Machine-learning estimates, not calculations

Cu₂ZnGeSe₄(101) [I-42m] covered by Zn(0001) [P6₃/mmc]; ML-predicted r²SCAN+rVV10 (remark: this method failed a lab check: work of separation); ideal work of separation 0.99 J/m²
Mg(0001) on GaN(10−10) (wurtzite structure); ML-predicted r²SCAN+rVV10 (remark: this method failed its lab check); ideal work of separation 1.6 J/m²
TaAs(103) [I4₁md] covered by TaP(103) [I4₁md]; ML-predicted r²SCAN+rVV10; ideal work of separation 2.49 J/m²
Ta₂Se(001) [P4/nmm] covered by Ni(100) [Fm-3m]; ML-predicted r²SCAN+rVV10; ideal work of separation 1.7 J/m²
YSi(001) [Cmcm] covered by Zr₂InN(0001) [P6₃/mmc]; ML-predicted r²SCAN+rVV10; ideal work of separation 2.68 J/m²
MgO(100) [Fm-3m] covered by KBr(100) [Fm-3m]; ML-predicted r²SCAN+rVV10; ideal work of separation 0.27 J/m²
Au(100) [Fm-3m] covered by LaCu₂(10-11) [P6/mmm]; ML-predicted r²SCAN+rVV10; ideal work of separation 2.7 J/m²
Ir₃Si(110) [I4/mcm] covered by Ag(110) [Fm-3m]; ML-predicted r²SCAN+rVV10; ideal work of separation 3.02 J/m²
ZrC(100) [Fm-3m] covered by HfN(100) [Fm-3m]; ML-predicted r²SCAN+rVV10; ideal work of separation 4.55 J/m²
AgScSe₂(10-12) [P-3m1] covered by TiGa₃(101) [I4/mmm]; ML-predicted r²SCAN+rVV10 (remark: this method failed a lab check: work of separation); ideal work of separation 1.39 J/m²
HfSi(210) [Pnma] covered by VB(111) [Cmcm]; ML-predicted r²SCAN+rVV10; ideal work of separation 3.53 J/m²
Cmcm CaTi2O4(001) on Pbcn V2C(110); ML-predicted r²SCAN+rVV10; ideal work of separation 2.83 J/m²
W(110) in contact with ZnTiO₃(10−14); ML-predicted r²SCAN+rVV10 (remark: this method failed a lab check: a work of adhesion's change between two substrates); ideal work of separation 2.11 J/m²
Pt(111) in contact with LaB₆(111); ML-predicted r²SCAN+rVV10 (remark: this method has passed no lab check, and failed one on pairs that react); ideal work of separation 3.28 J/m²
ZrRh₃(100) [Pm-3m] covered by Ir₃Ge₇(100) [Im-3m]; ML-predicted r²SCAN+rVV10; ideal work of separation 4.08 J/m²
Gd₂O₃(110) [Ia-3] covered by YPt₂(110) [Fd-3m]; ML-predicted r²SCAN+rVV10 (remark: this method failed a lab check: work of separation); ideal work of separation 1.74 J/m²
ZrSi(010) [Cmcm] covered by ErMg(111) [Pm-3m]; ML-predicted r²SCAN+rVV10; ideal work of separation 2.57 J/m²
SrY₂O₄(001) [Pnma] covered by Pt₂Ge(10-10) [P-62m]; ML-predicted r²SCAN+rVV10 (remark: this method failed a lab check: work of separation); ideal work of separation 1.34 J/m²
Zr₅Al₃C(10-10) [P6₃/mcm] covered by HoS(100) [Fm-3m]; ML-predicted r²SCAN+rVV10; ideal work of separation 1.62 J/m²
Te₂SO₇(010) [Pmn2₁] covered by CaMg₂Bi₂(10-11) [P-3m1]; ML-predicted r²SCAN+rVV10; ideal work of separation 0.38 J/m²
Ti₅Si₃(10-10) [P6₃/mcm] covered by Cu₂SnTe₃(010) [Imm2]; ML-predicted r²SCAN+rVV10; ideal work of separation 2.18 J/m²
R-3m LaCuO2(01-12) on Fm-3m NiO(100); ML-predicted r²SCAN+rVV10; ideal work of separation 1.05 J/m²
P2/c MgWO4(110) on Pnma P2O5(100); ML-predicted r²SCAN+rVV10; ideal work of separation 0.69 J/m²
Pnma CaZrO3(010) on P21/c NdS2(010); ML-predicted r²SCAN+rVV10; ideal work of separation 1.18 J/m²